Calculated results with some random noise added

Calculations on the first-neighbour pair formed by Cu at an interstitial site and N substituting for O in monoclinic HfO2 with approximate HSE06 yield a binding energy (positive if they attract) (N_O(+2) + Cu_i(+2) → N_O–Cu_i(+4)) of 0.02 eV.